Estimates for ideal, clean interfaces

- CaAg(111)/Tl2O(0001): surrogate r2SCAN+rVV10 (remark: this method failed a lab check: work of separation) work of interfacial separation 0.79 J m⁻²
- Pn-3m Ag2O(100) on Pa-3 MgSe2(100): surrogate r2SCAN+rVV10 work of interfacial separation 1.69 J m⁻²
- Hf2Si(101)/LaCu2(10-11): surrogate r2SCAN+rVV10 work of interfacial separation 2.71 J m⁻²
- P-3m1 PtTe2(0001) on Pm-3m FeNi3(100): surrogate r2SCAN+rVV10 work of interfacial separation 2.11 J m⁻²
- Pbam Ru5Si3(010) on P6/mmm VB2(10-12): surrogate r2SCAN+rVV10 work of interfacial separation 4.62 J m⁻²
- Mo3Ge(110)/NiAl(110): surrogate r2SCAN+rVV10 work of interfacial separation 4.25 J m⁻²
- FeAl3Si2(001)/Zn2SnO4(001) [spinel (100)]: surrogate r2SCAN+rVV10 (remark: this method failed a lab check: work of separation) work of interfacial separation 2.79 J m⁻²
- KLaTe2(0001)/Be2C(111): surrogate r2SCAN+rVV10 work of interfacial separation 0.15 J m⁻²
- TbTe(100)/SrCuAs(0001): surrogate r2SCAN+rVV10 (remark: this method failed a lab check: work of separation) work of interfacial separation 0.64 J m⁻²
- I4/mcm CoSn2(100) on Pm-3m VRh3(111): surrogate r2SCAN+rVV10 work of interfacial separation 2.71 J m⁻²
- Fd-3m ScNi2(100) on Pnma TiSi(210): surrogate r2SCAN+rVV10 work of interfacial separation 3.44 J m⁻²
- TaN(10-10) [P-6m2]/Co2MnGe(111): surrogate r2SCAN+rVV10 work of interfacial separation 2.93 J m⁻²
- Be(0001)/Cr(100): surrogate r2SCAN+rVV10 work of interfacial separation 3.25 J m⁻²
- InTe(111)/NbSi2(0001): surrogate r2SCAN+rVV10 work of interfacial separation 1.56 J m⁻²
- Ag2SeO4(001)/B6P(0001): surrogate r2SCAN+rVV10 work of interfacial separation 4.11 J m⁻²
- Ga(010)/Ta2O5(100) interface: surrogate r2SCAN+rVV10 (remark: this method failed a lab check: a work of adhesion's change between two substrates) work of separation (WoS) 0.67 J m⁻²